formula; space group; system; functional; remark; result
orthorhombic InTiF5(001) surface; Immm; -; ML-r2SCAN+U+rVV10; -; ionization potential 6.31 eV
Mg3Mo2O8F2; R-3m; Eu on Mg's site, in the growth that favours it most; ML-r2SCAN with HSE06 band edges; further charges may be stable; formation energy with the Fermi level at midgap 0.94 eV
rhenium in copper at 900 K; -; -; ML-r²SCAN; -; free energy of solute segregation to grain boundaries -0.26 eV
orthorhombic V2I(201) surface; C222; -; ML-LDA; -; vacuum work function 4.06 eV
HfGe2O6; C2/c; -; ML-r²SCAN; -; modulus of rigidity 46.9 GPa
non-crystalline silicon lanthanum aluminum boron oxynitride (La/(Si+La+Al+B) = 0.23, Al/(Si+La+Al+B) = 0.07, B/(Si+La+Al+B) = 0.06, N/(N+O) = 0.41); -; -; ML-r²SCAN; a learned potential made the glass; static relative permittivity εr 11.1
ThO2; Pbcn; -; ML-r²SCAN; -; K0 172 GPa
Ag(111)–CaTiO3(100) interface; -; -; ML-r2SCAN+rVV10 with HSE06 band edges; -; Ec − EF at the interface 0.29 eV
rhombohedral Ag5Sb2; R-3m; -; ML-r²SCAN; -; estimated energy gap 0.00 eV
orthorhombic NaCd2GaTe4; Pmn21; Te-on-Cd antisite (Te_Cd); ML-HSE; further charges may be stable; trap level Et − Ev (+1/0) 0.44 eV
orthorhombic La2ScTaO7; Imma; O vacancy (V_O); ML-r2SCAN with HSE06 band edges; further charges may be stable; trap level Et − Ev (+1/0) 4.21 eV
non-crystalline Al0.65Y0.1N0.16H0.09 (mass density 2.413 g cm⁻³); -; -; ML-r2SCAN+rVV10; a learned potential made the glass; Young modulus 119 GPa